Output of a DFT surrogate for known or invented materials (not calculations):

| Compound | Symmetry | Functional | Remark | Result |
|---|---|---|---|---|
| Al11 Ge4 In5 Pd4 Sr3 | R3, No. 146 | ML-r²SCAN | - | G 42.2 GPa |
| Al(111) in contact with Sr-terminated SrHfO3(101) (orthorhombic perovskite type) | - | ML-r2SCAN+rVV10 with HSE06 band edges | - | electron barrier height 1.46 eV |
| H16C9S9N2O3 | C2/c, No. 15 | ML-r2SCAN+rVV10 | - | valence-band hole effective mass 6.6 m₀ |
| zirconium indium tin sulfide Zr6In5Sn4S5 | P4mm, No. 99 | ML-PBEsol | - | enthalpy of formation -0.87 eV per atom |
| WBa on amorphous HfO2 | - | ML-r²SCAN | a learned potential made the glass; this method failed a lab check | effective gate work function φm,eff 3.29 eV |
| Hf-Zr-Ru-Pt compound HfZrRuPt | F-43m, No. 216 | ML-r²SCAN | - | enthalpy of formation -0.81 eV per atom |
| Td-MoTe2/SnS2 monolayer contact | - | ML-r2SCAN+rVV10 with HSE06 band edges | this method failed a lab check | electron barrier height 0.27 eV |
| palladium platinum bismuth silicide Pd5PtBiSi2 | Pm, No. 6 | ML-r²SCAN | - | B0 151 GPa |